Estimates, from a fitted model

The ML-estimated static dielectric constant of Zn3C2Se2O11 is generally given as 7.1.